Estimated by a model fitted to DFT

## ScRh$_3$(111) [Pm$\bar{3}$m]/Sb(0001) [R$\bar{3}$m] stack
ML-r2SCAN+rVV10 results
work per unit area to separate the interface into two free surfaces: 2.17 J/m^2

## Co$_2$MnGa(110) [Fm$\bar{3}$m]/Nb$_3$Si$_2$(100) [P4/mbm] stack
ML-r2SCAN+rVV10 results
work per unit area to separate the interface into two free surfaces: 3.95 J/m^2

## HfSiS(001) [P4/nmm]/SrTl(110) [Pm$\bar{3}$m] stack
ML-r2SCAN+rVV10 results
work per unit area to separate the interface into two free surfaces: 0.84 J/m^2

## MnPt(101) [P4/mmm]/Co$_2$B(110) [I4/mcm] stack
ML-r2SCAN+rVV10 results
work per unit area to separate the interface into two free surfaces: 3.7 J/m^2

## Sr$_2$In$_2$O$_5$(100) [Ima2]/GeO$_2$(110) [P4$_2$/mnm] stack
ML-r2SCAN+rVV10 results
work per unit area to separate the interface into two free surfaces: 1.91 J/m^2

## MoTe$_2$(0001) [P6$_3$/mmc]/ZnSiO$_3$(100) [C2/c] stack
ML-r2SCAN+rVV10 results
work per unit area to separate the interface into two free surfaces: 0.49 J/m^2

## Hf(0001) [P6$_3$/mmc]/YZn(110) [Pm$\bar{3}$m] stack
ML-r2SCAN+rVV10 results
work per unit area to separate the interface into two free surfaces: 2.89 J/m^2

## P4/mmm MnIr(112) on Fm-3m SnTe(110)
ML-r2SCAN+rVV10 results
remark: this method failed a lab check: work of separation
work per unit area to separate the interface into two free surfaces: 2.18 J/m^2